Formula & Symmetry & System & Functional & Remark & Result \\
\hline
pyrochlore Sn2Lu2O7 & - & point defect N_O & ML-r2SCAN with HSE06 band edges & further charges may be stable & (−/0) defect level above the top of the valence band 1.94 eV \\
amorphous Sn60W27Ga13 oxide & - & - & ML-r2SCAN+rVV10 & a learned potential made the glass & elastic modulus 93 GPa \\
monoclinic AgB4O6Cl & C2, #5 & migration of the Ag vacancy, ion charge: 1, path: the easiest & ML-r2SCAN on a learned potential's paths & - & activation barrier for hopping 0.62 eV \\
monoclinic ZrLa2O5 & P21/m, #11 & - & ML-r²SCAN & - & total (electronic + ionic) dielectric constant 21.5 \\